These calculated values have been blurred a little, so none is exact.

The value we adopt for the approximate r2SCAN ΔE relative to the closest pair (lowest found, q = 0, d = 4.34 Å) of B on Si's site next to F on O's site in HfSiO4 (I41/amd) is about 1.50 eV.
System: Ti substituting for Zr paired with C substituting for O in baddeleyite (ZrO<sub>2</sub>); functional: approximate r2SCAN; ΔE relative to the closest pair (lowest found, q = -2, d = 4.47 Å): about 0.5 eV.
This section concerns Nb substituting for Mo paired with F substituting for S in 2H-MoS<sub>2</sub> (P6<sub>3</sub>/mmc), whose ΔE relative to the closest pair (lowest found, q = 0, d = 5.08 Å) in approximate r2SCAN is 0.4 eV.
Property: ΔE relative to the closest pair (lowest found, q = +1, d = 4.31 Å); system: Al on Zr's site next to a vacancy of O in monoclinic ZrO2 (P21/c); approximate r2SCAN value: about 0.7 eV.
For a W vacancy defect paired with O substituting for S in tungstenite (WS<sub>2</sub>) (P6<sub>3</sub>/mmc), we find the approximate r2SCAN ΔE relative to the closest pair (lowest found, q = 0, d = 5.06 Å) to be 0.10 eV.
For C on O's site next to La on Zr's site in HfZrO4 (Pc, an ordered alloy), we find the approximate r2SCAN ΔE relative to the closest pair (lowest found, q = -3, d = 4.43 Å) to be about -0.49 eV.
Q: What is the approximate r2SCAN ΔE relative to the closest pair (lowest found, q = +2, d = 3.22 Å) for Ge substituting for Al paired with Cl substituting for O in corundum (Al<sub>2</sub>O<sub>3</sub>)? A: about -0.14 eV.
Modelling Lu on Hf's site next to Ti on Hf's site in monoclinic HfO2 (P21/c) with approximate r2SCAN, one finds that the ΔE relative to the closest pair (lowest found, q = -1, d = 4.54 Å) is about -0.03 eV.
Going by approximate r2SCAN, the ΔE relative to the closest pair (lowest found, q = -2, d = 5.87 Å) for Sn on In's site next to a vacancy of In in CuAu-I ordered InGaAs2 (P-4m2, an ordered alloy) (remark: Sn_In–v_In can rearrange into a lower defect) should be 0.35 eV.
For the ΔE relative to the closest pair (lowest found, q = -2, d = 5.01 Å) of Zn substituting for Ga paired with C substituting for As in CuAu-I ordered InGaAs<sub>2</sub> (P-4m2, ordered mixed crystal), approximate r2SCAN yields -0.01 eV.
The approximate r2SCAN result for the ΔE relative to the closest pair (lowest found, q = +2, d = 3.64 Å) of Ti substituting for Al paired with O substituting for N in wurtzite AlN (P6<sub>3</sub>mc) is about -0.43 eV.
